Machine-learning estimates, not calculations

{"compound": "Y5Si3(0001) on top of FeRh(111)", "method": "surrogate r²SCAN+rVV10", "ideal work of separation (W_sep) [J m-2]": 3.29}
{"compound": "CaCN2(01-12) on top of GeSb2Te4(0001)", "method": "surrogate r²SCAN+rVV10", "ideal work of separation (W_sep) [J m-2]": 0.32}
{"compound": "Fm-3m Cs2PbCl6(110) on R-3m BaGeF6(10-10)", "method": "surrogate r²SCAN+rVV10", "ideal work of separation (W_sep) [J m-2]": 0.14}
{"compound": "Au(111) coating on HfSi(111)", "method": "surrogate r²SCAN+rVV10", "remark": "this method has passed no lab check, and failed one on pairs that react", "separation work [J m-2]": 2.78}
{"compound": "trigonal Si3N4(10-10) on top of BP(110)", "method": "surrogate r²SCAN+rVV10", "ideal work of separation (W_sep) [J m-2]": 3.44}
{"compound": "Zr(0001) on top of Zr5Al3C(10-10)", "method": "surrogate r²SCAN+rVV10", "ideal work of separation (W_sep) [J m-2]": 3.31}
{"compound": "AlP(110) on top of SrZnO2(101)", "method": "surrogate r²SCAN+rVV10", "ideal work of separation (W_sep) [J m-2]": 1.31}
{"compound": "LaBi(100) on top of ZrRh3(111)", "method": "surrogate r²SCAN+rVV10", "ideal work of separation (W_sep) [J m-2]": 2.47}
{"compound": "Pd3Te2(110) on top of NiTe2(0001)", "method": "surrogate r²SCAN+rVV10", "ideal work of separation (W_sep) [J m-2]": 1.03}
{"compound": "SrSn2As2(0001) on top of Ba2ZrS4(001)", "method": "surrogate r²SCAN+rVV10", "remark": "this method failed a lab check: work of separation", "ideal work of separation (W_sep) [J m-2]": 0.36}
{"compound": "R-3m Ti8C5(01-12) on P63cm YInO3(10-10)", "method": "surrogate r²SCAN+rVV10", "remark": "this method failed a lab check: work of separation", "ideal work of separation (W_sep) [J m-2]": 2.73}
{"compound": "InP(100) on top of KTaO3(110)", "method": "surrogate r²SCAN+rVV10", "ideal work of separation (W_sep) [J m-2]": 0.92}
{"compound": "SrTl(110) on top of CaZn2As2(10-11)", "method": "surrogate r²SCAN+rVV10", "remark": "this method failed a lab check: work of separation", "ideal work of separation (W_sep) [J m-2]": 0.85}
{"compound": "PbF4(001) on top of LaSeF(10-10)", "method": "surrogate r²SCAN+rVV10", "ideal work of separation (W_sep) [J m-2]": 1.32}
{"compound": "NbTe4(110) on top of CuRhO2(10-14)", "method": "surrogate r²SCAN+rVV10", "remark": "this method failed a lab check: work of separation", "ideal work of separation (W_sep) [J m-2]": 0.92}
{"compound": "I4/mcm W2B(101) on P63mc BeO(11-20)", "method": "surrogate r²SCAN+rVV10", "remark": "this method failed a lab check: work of separation", "ideal work of separation (W_sep) [J m-2]": 1.14}